Machine-learning estimates, not calculations

{"formula": "SiGe", "sg": "F-43m", "case": "diffusing Re interstitials, q = +1, ordered zinc-blende", "xc": "ML-estimated r2SCAN", "migration enthalpy [eV]": 1.45}
{"formula": "wurtzite BeO", "case": "interstitial S atoms [+2]", "xc": "ML-HSE06", "migration enthalpy [eV]": 1.97}
{"formula": "germanium", "case": "Sr interstitial, q = +2", "xc": "estimated r2SCAN", "migration energy [eV]": 1.42}
{"formula": "SiC", "case": "mobile interstitial Sn, q = 0, 3C", "xc": "estimated r2SCAN", "migration barrier [eV]": 2.28}
{"formula": "WS2", "sg": "P63/mmc", "case": "P(i)(+1), bulk 2H", "xc": "ML-r2SCAN", "rate-limiting migration barrier [eV]": 1.01}
{"formula": "rock-salt MgO", "case": "Sb on Mg moving with a neighbouring V_Mg in the +1 charge state", "xc": "ML-r2SCAN", "long-range migration barrier [eV]": 3.48}
{"formula": "Al2O3", "case": "Se(O) diffusing via V(O) in charge state +2, corundum", "xc": "ML-estimated r2SCAN", "hopping barrier for long-range diffusion [eV]": 2.65}
{"formula": "SnO", "sg": "P4/nmm", "case": "Co_int carrying total charge +1, tetragonal", "xc": "estimated r2SCAN", "diffusion barrier [eV]": 0.77}